{"compound": "MgZnS2", "space_group": "Pna21", "method": "ML-r²SCAN", "incompressibility [GPa]": 68}
{"compound": "film of TmTl (110) on TmIn3 (100)", "method": "ML-r2SCAN+rVV10", "remark": "this method failed a lab check", "ideal work of separation [J/m²]": 1.87}
{"compound": "HfRu (100)/BaSe (100) Schottky contact", "method": "ML-r2SCAN+rVV10 with HSE06 band edges", "remark": "this method failed a lab check", "Ec − EF at the interface [eV]": 0.35}
{"compound": "Ba0.5Sr0.5Sn0.25Ge0.75O3/SrTiO3 grown on LaScO3(001)", "method": "an ML model of a dielectric-dependent hybrid+SOC", "remark": "this method failed a lab check", "Ec(SrTiO3) - Ec(Ba0.5Sr0.5Sn0.25Ge0.75O3) [eV]": 1.54}
{"compound": "Ba0.5Pb0.5Hf0.25Sn0.75O3/Sr0.5Pb0.5ZrO3 on Ba0.5Pb0.5SnO3(001)", "method": "an ML model of a dielectric-dependent hybrid+SOC", "remark": "this method failed a lab check", "Ec(Sr0.5Pb0.5ZrO3) - Ec(Ba0.5Pb0.5Hf0.25Sn0.75O3) [eV]": 0.85}
{"compound": "La31ZrTi5Cu6N", "space_group": "R3", "method": "ML-r²SCAN", "heat of formation [eV/atom]": -0.03}
{"compound": "SiPt6Cu", "space_group": "P4/mmm", "system": "neutral Si-site vacancy, Si-rich", "method": "ML-r²SCAN", "energy of formation [eV]": 2.12}
{"compound": "C14H14FeTa2O5S2", "space_group": "C2/c", "method": "ML-r2SCAN+rVV10", "heat of formation [eV/atom]": -0.41}
{"compound": "KScS4", "space_group": "P4/nbm", "method": "ML-HSE06", "estimated energy gap [eV]": 1.72}
{"compound": "Cu2HgGeOS3", "space_group": "Cm", "system": "Cu-site vacancy, Δμ at the growth limit of lowest defect ΔHf", "method": "ML-r2SCAN with HSE06 band edges", "remark": "further charges may be stable", "defect formation energy with EF halfway between the VBM and CBM [eV]": 0.51}
{"compound": "SmLa2O4I", "space_group": "P4/mmm", "method": "ML-r²SCAN", "remark": "without LO-TO splitting", "highest optical phonon frequency at Γ [1/cm]": 527}
{"compound": "CuAlOSe", "space_group": "Cc", "method": "ML-r2SCAN+rVV10, quasi-harmonic to first order", "direction-averaged linear expansion coefficient αL(300 K) computed with the r2SCAN functional [ppm/°C]": 7.9}
{"compound": "NaBiO", "space_group": "P21/m", "system": "(001) surface", "method": "ML-r²SCAN", "surface formation energy [J/m²]": 0.26}
{"compound": "GeSr2", "space_group": "Fm-3m", "method": "ML-r²SCAN", "optical permittivity ε_opt": 9.6}
{"compound": "PrRh3C", "space_group": "Pm", "method": "ML-r²SCAN", "intrinsic resistivity at 300 K [uOhm cm]": 35.0}
{"compound": "P6/mmm YCo5(0001) on Fm-3m Ir2P(100)", "method": "ML-r2SCAN+rVV10", "remark": "this method failed a lab check", "ideal work of separation [J/m²]": 5.45}
{"compound": "film of HgCdO2 (010) on Al5C3N (0001)", "method": "ML-r2SCAN+rVV10", "remark": "this method failed a lab check", "ideal work of separation [J/m²]": 1.22}
{"compound": "a-Se0.63In0.16As0.11Ga0.1", "method": "ML-r2SCAN+rVV10", "remark": "a learned potential made the glass", "gravimetric density [g cm⁻³]": 4.94}
{"compound": "NaDySe2", "space_group": "R-3m", "system": "Zr at the Dy position", "method": "ML-HSE06", "remark": "further charges may be stable; 4f levels left out", "donor level (+/0) above Ev [eV]": 2.03}
{"compound": "Cu5V2O8", "space_group": "P2", "system": "(11-1) facet", "method": "ML-r²SCAN", "VBM depth below vacuum [eV]": 5.42}
{"compound": "Hf4CuGa3", "space_group": "Pmm2", "method": "ML-r²SCAN", "bare plasma frequency ωpl [eV]": 3.88}
{"compound": "stack with a mixed oxide of europium (50%) and tin (50%) between amorphous SiO2 and amorphous HfO2", "method": "ML-r²SCAN", "remark": "a learned potential made the glass; this method failed a lab check; the HfO2 is largely crystalline", "Vth shift [V]": -0.243}
{"compound": "amorphous Hf94Bi6 oxide", "method": "ML-r2SCAN with HSE06's shift", "remark": "a learned potential made the glass; this method failed a lab check", "estimated Eg (Tauc) [eV]": 4.85}
{"compound": "InGaP (In content 50%)/AlGaP (Al content 62.5%) grown on GaAs(001)", "method": "ML-HSE06+SOC", "remark": "this method failed a lab check", "Ec(Al0.625Ga0.375P) - Ec(In0.5Ga0.5P) [eV]": -0.30}
{"compound": "Y3ZrTe8Pd28", "space_group": "I4/mmm", "method": "ML-r²SCAN", "remark": "without LO-TO splitting", "highest optical phonon frequency at Γ [1/cm]": 216}
{"compound": "amorphous B49N51 at 2.188 g/cm³", "method": "ML-r2SCAN+rVV10", "remark": "a learned potential made the glass", "modulus of elasticity [GPa]": 184}
{"compound": "Ca6Mn5GeRu3O10", "space_group": "P4/n", "method": "ML-r2SCAN+U", "bare plasma frequency ωpl [eV]": 1.70}
{"compound": "Pt3PSe3", "space_group": "P63/m", "method": "ML-r²SCAN", "incompressibility [GPa]": 77}
{"compound": "CaCN2 (11-20)/SnO2 (100) interface, coincidence cell 2", "method": "ML-r2SCAN+rVV10 with HSE06 band edges", "Ev(CaCN2) - Ev(SnO2) [eV]": 2.15}
{"compound": "LiNiPdSb", "space_group": "P4/nmm", "system": "(111) surface", "method": "ML-r²SCAN", "surface formation energy [J/m²]": 0.87}
{"compound": "Na2LiPr2YO6", "space_group": "P-4", "system": "(001) surface", "method": "ML-r2SCAN+rVV10", "remark": "4f levels left out", "VBM depth below vacuum [eV]": 4.07}
{"compound": "Gd2Ir2Cd", "space_group": "P4/mbm", "method": "ML-r²SCAN", "estimated energy gap [eV]": 0.00}